Estimates for ideal, clean interfaces

WC(10-11) (P-6m2) grown on CrB(010) (Cmcm); ML-r2SCAN+rVV10; separation work: 4.88 J/m²
Au(100) (Fm-3m) grown on Bi2O2Se(103) (I4/mmm); ML-r2SCAN+rVV10 (remark: this method failed a lab check: work of separation); separation work: 1.01 J/m²
I4/m Nb5Se4(110) on P63/mmc Zn(0001); ML-r2SCAN+rVV10; separation work: 1.03 J/m²
KO(111) (Cmce) grown on Na2Se(111) (Fm-3m); ML-r2SCAN+rVV10; separation work: 0.67 J/m²
NiSi2(111) (Fm-3m) grown on SrCu2O2(100) (I41/amd); ML-r2SCAN+rVV10 (remark: this method failed a lab check: work of separation); separation work: 1.63 J/m²
I4/mmm NbGa3(112) on P63/mmc Cd(10-11); ML-r2SCAN+rVV10; separation work: 1.82 J/m²
TaIr3(100) (Pm-3m) grown on CuAlTe2(001) (I-42d); ML-r2SCAN+rVV10 (remark: this method failed a lab check: work of separation); separation work: 2.94 J/m²
I4/mmm TiAl3(101) on P63/mcm Nb5N6(10-12); ML-r2SCAN+rVV10; separation work: 3.39 J/m²